Values estimated by a neural network:

crystal  space group  method  remark  result
P4/mbm Nb3B2(100) on P6_3/mmc niobium gallium carbide (0001)  -  ML-r²SCAN+rVV10  this method failed a lab check  work of separation 4.9 J/m²
CaTe2PtO6  #11  ML-r2SCAN  -  bulk modulus K 42 GPa